These calculated values have been blurred a little, so none is exact.

The entry for wide sample 4 of the Si/amorphous Ti0.50Si0.50 interface with Se in place of Si at site 4 of layer 1 (surrounded by 3 Ti and 2 Si) records the approximate HSE06 + spin-orbit coupling change in electron barrier height (ΔΦ_B,n) as about 0.02 eV.
If approximate HSE06 + spin-orbit coupling is used for C for Si in plane 1 (site 4, with 3 Ti and 3 Si as neighbours) at a contact of amorphous Ti0.50Si0.50 on Si, sample 13, the resulting change in electron barrier height (ΔΦ_B,n) is 0.13 eV.
Note that the approximate r2SCAN (Ansatz, unrelaxed, k points: 4) change in electron barrier height (ΔΦ_B,n) for B for Si in plane 3 (site 2, with 4 Si as neighbours) at a contact of amorphous Ti0.50Si0.50 on Si, sample 26 is about 0.1 eV.
System: As for Si in the film (site 1, with 1 Ti and 3 Si as neighbours) at a contact of amorphous Ti0.50Si0.50 on Si, sample 4; functional: approximate HSE06 + spin-orbit coupling; change in electron barrier height (ΔΦ_B,n): 0.03 eV.
The approximate r2SCAN (Ansatz, on VASP's structure) number for the change in electron barrier height (ΔΦ_B,n) of P substituting for Si in plane 5 (site 4, 4 Si neighbors) at the a-Ti0.50Si0.50/Si interface, sample 14 is about -0.74 eV.
Approximate r2SCAN (Ansatz, unrelaxed, k points: 4, spin orbit: False) puts the change in electron barrier height (ΔΦ_B,n) for boron replacing silicon at site 2 (surrounded by 1 Hf and 3 Si) in atomic plane 1 of sample 4 of an amorphous Hf0.50Si0.50 contact on silicon at about -0.09 eV.
We consider In substituting for Si in plane 3 (site 1, 4 Si neighbors) at the a-Pt0.50Si0.50/Si interface, sample 3, for which the approximate HSE06 + spin-orbit coupling change in electron barrier height (ΔΦ_B,n) is about 0.04 eV.
For a system consisting of the In-for-Ge substitution at plane 3, site 5 (2 Ge + 2 Si coordination) in wide sample 7 of the a-Ti0.50(Si,Ge)0.50-on-Si0.5Ge0.5 contact, the approximate r2SCAN (VASP, relaxed) change in electron barrier height (ΔΦ_B,n) is 0.0 eV.
